# Output of a DFT surrogate for materials that may not exist

Calculations on YbAgTl₂F₆ (Fm3̄m) with ML-r²SCAN yield a predicted energy gap of 0.43 eV.
With ML-r²SCAN, we obtain for PtIrO3 (P1) a predicted energy gap of 0.00 eV.
Calculations on SnZn₂Al₄GeP₈ (I4̄2m) with ML-r²SCAN+rVV10 yield a predicted energy gap of 1.50 eV.
Calculations on Ga₂TaHfN (R3m) with ML-r²SCAN yield a predicted energy gap of 0.00 eV.
Calculations on Y3Al2As3Ir5O9 (P21/m) with ML-r²SCAN yield a predicted energy gap of 0.00 eV.
Calculations on SrRb₂C₂SeO₈ (R3̄m) with ML-r²SCAN yield a predicted energy gap of 3.65 eV.
With ML-r²SCAN, we obtain for Hf3Ni2PGe3 (P3m1) a predicted energy gap of 0.00 eV.
With ML-r²SCAN, we obtain for Pd₄BaGe₂ (P4₂/mnm) a predicted energy gap of 0.00 eV.
Calculations on Sc₈Mg₁₀C₇N₂₄ (P2₁/m) with ML-r²SCAN yield a predicted energy gap of 2.13 eV.
Calculations on PtV₂Si₂ (P4/mbm) with ML-r²SCAN yield a predicted energy gap of 0.00 eV.
Calculations on Ba₃P₂F₄ (C222) with ML-r²SCANh yield a predicted energy gap of 1.40 eV.
With ML-r²SCAN+rVV10, we obtain for Zr8AlNi7Po2Te14 (I-4) a predicted energy gap of 0.00 eV.
Calculations on In₇Ge₃ (C2/m) with ML-r²SCAN yield a predicted energy gap of 0.00 eV.
Calculations on ordered PdSn₀.₀₆₂₅Si₀.₉₃₇₅ (Cm) with ML-r²SCAN yield a predicted energy gap of 0.00 eV.
Calculations on RhGaCuO₄ (Imma) with ML-r²SCAN yield a predicted energy gap of 0.07 eV.
Calculations on ordered In₀.₅Ga₀.₅F₃ (Fm3̄m) with ML-r²SCAN+rVV10 yield a predicted energy gap of 5.29 eV.